# Properties predicted by machine learning for known or invented materials

ML-r2SCAN, quasi-harmonic to first order run on ZrRu₂Al (space group Cc, no. 9) finished: average linear CTE at room temperature (r2SCAN) = 7.3 ppm/K
ML-r2SCAN meta-GGA run on BaAl₂MgO₅ (space group Pnma, no. 62) finished: α_V/3 at room temperature = 9.4 ppm/K
ML-r2SCAN, quasi-harmonic to first order run on CaAl2O4 (space group Fd-3m) finished: average linear CTE at room temperature (r2SCAN) = 7.4 ppm/K
ML-r2SCAN, quasi-harmonic to first order run on BeCoFeO₄ (space group P4₁22, no. 91) finished: average linear CTE at room temperature (r2SCAN) = 6.0 ppm/K
ML-r2SCAN meta-GGA run on BaCa₂Pd₂Rh₄ (space group P6₃/mmc, no. 194) finished: α_V/3 at room temperature = 11.9 ppm/K
ML-r2SCAN meta-GGA run on ZrV₃B₄ (space group I4/mmm, no. 139) finished: α_V/3 at room temperature = 5.8 ppm/K
ML-r2SCAN meta-GGA run on Cr₄C₃ (space group Pm-3m, no. 221) finished: α_V/3 at room temperature = 6.6 ppm/K
ML-r2SCAN meta-GGA run on titanium carbide (space group Fm-3m, no. 225) finished: α_V/3 at room temperature = 6.0 ppm/K
ML-r2SCAN, quasi-harmonic to first order run on NaBiCd₂O₄ (space group I-4m2, no. 119) finished: average linear CTE at room temperature (r2SCAN) = 14.7 ppm/K
ML-r2SCAN, quasi-harmonic to first order run on CsMgTaO₄ (space group I-4, no. 82) finished: average linear CTE at room temperature (r2SCAN) = 9.9 ppm/K
ML-r2SCAN meta-GGA run on Ba₆Li₃MnSn₁₉Pt₂ (space group P1, no. 1) finished: α_V/3 at room temperature = 18.2 ppm/K
ML-r2SCAN, quasi-harmonic to first order run on MgPd (space group Pm-3m) finished: average linear CTE at room temperature (r2SCAN) = 15.9 ppm/K
ML-r2SCAN meta-GGA run on Sn₃Ge (space group P-4m2, no. 115) finished: α_V/3 at room temperature = 6.6 ppm/K
ML-r2SCAN meta-GGA run on BeSiP2 (space group Pna21) finished: α_V/3 at room temperature = 4.7 ppm/K
ML-r2SCAN meta-GGA run on ZrPt₂Si₂ (space group I4/mmm, no. 139) finished: α_V/3 at room temperature = 9.4 ppm/K
ML-r2SCAN+rVV10, quasi-harmonic to first order run on Li₅Y₃SnS₈ (space group P-1, no. 2) finished: average linear CTE at room temperature (r2SCAN) = 18.5 ppm/K
ML-r2SCAN meta-GGA run on U₃N₅ (space group R-3m, no. 166) finished: α_V/3 at room temperature = 7.2 ppm/K
ML-r2SCAN, quasi-harmonic to first order run on Ba₁₂Sc₇Sb₃Pb₂N₁₈ (space group C2/m, no. 12) finished: average linear CTE at room temperature (r2SCAN) = 10.2 ppm/K
ML-r2SCAN, quasi-harmonic to first order run on YHf₃Al₃Ga₉ (space group P-1, no. 2) finished: average linear CTE at room temperature (r2SCAN) = 13.0 ppm/K
ML-r2SCAN, quasi-harmonic to first order run on Mg3Sb2C2 (space group R-3m) finished: average linear CTE at room temperature (r2SCAN) = 14.0 ppm/K
ML-r2SCAN meta-GGA run on HfTa₂Ru (space group Immm, no. 71) finished: α_V/3 at room temperature = 5.9 ppm/K
ML-r2SCAN, quasi-harmonic to first order run on Nb₆Ga₂C (space group Fm-3m, no. 225) finished: average linear CTE at room temperature (r2SCAN) = 6.7 ppm/K
ML-r2SCAN, quasi-harmonic to first order run on Na₆Rh₇ (space group R-3m, no. 166) finished: average linear CTE at room temperature (r2SCAN) = 19.3 ppm/K
ML-r2SCAN+rVV10 run on Tb₂Mg₆Te₁₁Rh₂ (space group P4₂/m, no. 84) finished: α_V/3 at room temperature = 10.6 ppm/K
ML-r2SCAN meta-GGA run on TaZn₃ (space group Pm-3m, no. 221) finished: α_V/3 at room temperature = 10.7 ppm/K
ML-r2SCAN meta-GGA run on indium suboxide (space group Ibam, no. 72) finished: α_V/3 at room temperature = 20.0 ppm/K
ML-r2SCAN meta-GGA run on ZnAl4As4Te (space group Cmc21) finished: α_V/3 at room temperature = 5.6 ppm/K
ML-r2SCAN, quasi-harmonic to first order run on KAgO (space group I4/mmm) finished: average linear CTE at room temperature (r2SCAN) = 18.5 ppm/K
ML-r2SCAN, quasi-harmonic to first order run on Sc₂NbC₃ (space group Immm, no. 71) finished: average linear CTE at room temperature (r2SCAN) = 6.8 ppm/K
ML-r2SCAN, quasi-harmonic to first order run on F₃As (space group Pmmn, no. 59) finished: average linear CTE at room temperature (r2SCAN) = 31.7 ppm/K
ML-r2SCAN, quasi-harmonic to first order run on NaB₃As (space group P-3m1, no. 164) finished: average linear CTE at room temperature (r2SCAN) = 13.8 ppm/K
ML-r2SCAN+rVV10, quasi-harmonic to first order run on AgAlSeS (space group Cc) finished: average linear CTE at room temperature (r2SCAN) = 5.5 ppm/K